# Predictions of a model fitted to DFT for real and hypothetical materials

We ran an ML model of a learned potential on a-As21Ge13Sb22Se44 and found that its ρ_mass is 4.84 g/cm^3.
We ran an ML model of a learned potential on a-Si0.61Y0.31Ti0.08O1.845 and found that its ρ_mass is 3.23 g/cm^3.
We ran an ML model of a learned potential on a-Ga8Ge17S75 and found that its ρ_mass is 2.43 g/cm^3.
When a-As21Ge35Se36Si8 is calculated with an ML model of a learned potential, the ρ_mass is 4.44 g/cm^3.
We ran an ML model of a learned potential on amorphous Si55Y45 oxide and found that its ρ_mass is 3.66 g/cm^3.
When a-Si0.73Al0.21Ti0.06O1.895 is calculated with an ML model of a learned potential, the ρ_mass is 2.28 g/cm^3.
We ran an ML model of a learned potential on a-Al0.57Y0.33Ga0.1O1.5 and found that its ρ_mass is 3.90 g/cm^3.
We ran an ML model of a learned potential on amorphous Si62Ta26Sr12 oxynitride with 11% N and found that its ρ_mass is 4.02 g/cm^3.
We ran an ML model of a learned potential on a-As19Se61Si20 and found that its ρ_mass is 3.48 g/cm^3.
We ran an ML model of a learned potential on a-S58Sb9Si23Te10 and found that its ρ_mass is 2.53 g/cm^3.
When a-Ga0.59Al0.41O1.5 is calculated with an ML model of a learned potential, the ρ_mass is 3.79 g/cm^3.
We ran an ML model of a learned potential on amorphous Mg62As38 oxide and found that its ρ_mass is 3.47 g/cm^3.
When a-Sb18Se47Te35 is calculated with an ML model of a learned potential, the ρ_mass is 5.30 g/cm^3.
When a-Si0.66Al0.18Y0.16O1.83 is calculated with an ML model of a learned potential, the ρ_mass is 2.74 g/cm^3.
When a-Y0.53Si0.33Ta0.14O1.805 is calculated with an ML model of a learned potential, the ρ_mass is 4.82 g/cm^3.
We ran an ML model of a learned potential on amorphous Al46Si41Ta13 oxynitride with 30% N and found that its ρ_mass is 3.66 g/cm^3.
When a-Si0.52Ta0.27Y0.21OxNy (N/(N+O) = 0.28) is calculated with an ML model of a learned potential, the ρ_mass is 4.82 g/cm^3.
When amorphous Al55Sb45 oxide is calculated with an ML model of a learned potential, the ρ_mass is 3.93 g/cm^3.
We ran an ML model of a learned potential on a-Mg0.54Al0.37Sc0.09O1.23 and found that its ρ_mass is 3.02 g/cm^3.
When amorphous Si86La14 oxide is calculated with an ML model of a learned potential, the ρ_mass is 2.75 g/cm^3.
When a-Si0.56Y0.24Mg0.2OxNy (N/(N+O) = 0.25) is calculated with an ML model of a learned potential, the ρ_mass is 3.42 g/cm^3.
We ran an ML model of a learned potential on a-As44Ge18Se38 and found that its ρ_mass is 4.37 g/cm^3.
When amorphous Si88Y12 oxide is calculated with an ML model of a learned potential, the ρ_mass is 2.49 g/cm^3.
When a-La0.65Al0.35O1.5 is calculated with an ML model of a learned potential, the ρ_mass is 5.22 g/cm^3.